{"compound": "CuB6H16", "space_group": "P-1", "method": "ML-r2SCAN+rVV10", "zero point energy [meV/atom]": 209}
{"compound": "MoHg(CN)2I", "space_group": "P21/c", "method": "ML-r2SCAN+rVV10", "zero point energy [meV/atom]": 83}
{"compound": "MnFe3In4", "space_group": "P4/mmm", "method": "ML-r2SCAN", "zero point energy [meV/atom]": 26.2}
{"compound": "Be2Si2As3Sb", "space_group": "C2", "method": "ML-r2SCAN", "zero point energy [meV/atom]": 53.5}
{"compound": "Al6Si3P3N7", "space_group": "P1, triclinic", "method": "ML-r2SCAN", "zero point energy [meV/atom]": 90}
{"compound": "Ti4Rh7Ge6", "space_group": "Im-3m", "method": "ML-r2SCAN", "zero point energy [meV/atom]": 32.7}
{"compound": "Sm2W2O7", "space_group": "I41/a", "method": "ML-r2SCAN+U", "zero point energy [meV/atom]": 61.0}
{"compound": "KBaAs", "space_group": "P63/mmc, hexagonal", "method": "ML-r2SCAN+rVV10", "zero point energy [meV/atom]": 17.8}
{"compound": "Sn(OH)Br", "space_group": "C2/m, monoclinic", "method": "ML-r2SCAN", "zero point energy [meV/atom]": 98}
{"compound": "FeCdZn2Se4", "space_group": "I-42m", "method": "ML-r2SCAN+rVV10", "zero point energy [meV/atom]": 27.3}
{"compound": "BiYSe3", "space_group": "R3c, rhombohedral", "method": "ML-r2SCAN", "zero point energy [meV/atom]": 21.2}
{"compound": "Mo2SiO4", "space_group": "Fd-3m", "method": "ML-r2SCAN+U", "zero point energy [meV/atom]": 78}
{"compound": "InWN3", "space_group": "Ama2, orthorhombic", "method": "ML-r2SCAN", "zero point energy [meV/atom]": 73.0}
{"compound": "CeP2H2CO6", "space_group": "P21/c, monoclinic", "method": "ML-r2SCAN+U", "zero point energy [meV/atom]": 128}
{"compound": "KSr4Np2TlBr16", "space_group": "P2/m", "method": "ML-r2SCAN+rVV10", "zero point energy [meV/atom]": 17.4}
{"compound": "CsZn(NO2)3", "space_group": "R3, rhombohedral", "method": "ML-r2SCAN", "zero point energy [meV/atom]": 84}